Machine-learning estimates, not calculations

surrogate r2SCAN gives diffusing Y interstitials with charge +3 in wurtzite ZnO an energy barrier for diffusion (excluding formation) of 1.08 eV.
ML-estimated r2SCAN gives P substituting Ge and migrating via a Ge vacancy in the -2 charge state in Ge (diamond-cubic) a migration energy of 1.32 eV.
surrogate r2SCAN gives interstitial H diffusion in BAs [F-43m] (zinc-blende, charge +1) an activation energy for migration of 0.68 eV.
surrogate HSE06 gives interstitial Sb in the -1 charge state in Sc2O3 [Ia-3] (bixbyite) a migration energy of 1.32 eV.
ML-predicted r2SCAN gives the +4 state of Mo(i) in InP [F-43m] (zinc-blende) a kinetic barrier to long-range diffusion of 1.9 eV.
ML-r2SCAN gives In interstitial carrying total charge +3 in 3C-SiC a diffusion barrier of 3.28 eV.
ML-r2SCAN gives Ca on the Ti site paired with a Ti vacancy in TiC [Fm-3m] (rock-salt) a rate-limiting migration barrier of 4.71 eV.
ML-predicted r2SCAN gives interstitial Ge with charge 0 in garnet Y3Al5O12 a migration enthalpy of 0.6 eV.
ML-predicted HSE06 predicts that Ga_i in the +3 charge state in zinc-blende ZnS has a kinetic barrier to long-range diffusion of 1.44 eV.
ML-HSE06 gives Ta migration by the interstitial mechanism in AlAs [F-43m] (zinc-blende, charge 0) a migration barrier of 1.88 eV.
ML-predicted r2SCAN predicts that Be atom at an interstitial site in the 0 charge state in bulk hexagonal BN has an energy barrier for diffusion (excluding formation) of 0.27 eV.
surrogate r2SCAN gives the Pd interstitial in charge state +2 in AlN (wurtzite) a migration enthalpy of 1.51 eV.